Approximate values from a learned model for real and hypothetical materials

At the ML-r²SCAN+rVV10 level, monoclinic Li3Zr5Mn3Ni2Ge5 (C2, #5) shows a predicted band gap of 0.09 eV.
According to ML-r²SCAN+U, trigonal Y18MgMo5O36 (yttrium magnesium molybdenum oxide) (P3, #143) has a predicted band gap of 1.80 eV.
According to ML-r²SCAN, Hf3Ta3FeW (Pmm2) has a predicted band gap of 0.00 eV.
At the ML-r²SCAN+rVV10 level, hexagonal Ba14Sn8Sb17Rh11 (P-6m2, #187) shows a predicted band gap of 0.00 eV.